formula; symmetry; case; theory; remark; result
ZrRh3/AlAs (001) metal-semiconductor junction; -; -; ML-r2SCAN with HSE06 band edges; this method failed a lab check; Schottky barrier to the conduction band 0.81 eV
Ba2Hf2Ni3TeS11; Pccm; -; ML-r2SCAN+rVV10; -; m_h 2.09 mₑ
Ce5Te7 (cerium telluride); #12; (20-1)-oriented surface; ML-RPBE; -; adsorption energy of OH calculated with the RPBE functional -1.47 eV
Fm-3m Ni(111) on Fm-3m PbSe(110); -; -; ML-r2SCAN+rVV10; this method failed a lab check; separation work 1.63 J/m²
Fdd2 Ba3P4(010) on Fd-3m Si(100), fit 2; -; -; ML-r2SCAN+rVV10; this method failed a lab check; separation work 1.32 J/m²
Mo (110) covered by Hf3Ge2 (100); -; -; ML-r2SCAN+rVV10; this method failed a lab check; separation work 4.02 J/m²
NaCl (110)/Pt (001) interface; -; -; ML-r2SCAN+rVV10 with HSE06 band edges; -; Schottky barrier to the conduction band 3.14 eV
CNSc4Si(001); #131; -; ML-r2SCAN; -; vacuum work function 2.98 eV
CaSe; R3m; (11-20) surface, from the bulk band edges; ML-r2SCAN+rVV10; -; ionisation energy 5.00 eV
Al2V4O13; C2/m; (101) surface; ML-r2SCAN; -; ionisation energy 7.74 eV
NdAlGe (neodymium aluminum germanide); #109; (103)-oriented surface; ML-r2SCAN; -; vacuum work function 3.97 eV
KMg4BiSb2 (potassium magnesium bismuth antimonide); #123; -; ML-r2SCAN+rVV10; -; E_f -0.56 eV/atom
Ti8Ga4C5 (titanium gallium carbide); #164; -; ML-r2SCAN; -; estimated E_g 0.00 eV
MgRh3Se3O9F5; P1; -; ML-r2SCAN; -; m_h 7.5 mₑ
TaN-terminated Ta2N (10−11)/Zn (0001) interface; -; -; ML-r2SCAN+rVV10; this method failed a lab check; ideal work of separation (W_sep) 1.84 J/m²
Sr2Y2Se5; Pnnm; -; ML-r2SCAN; -; G-modulus 27.0 GPa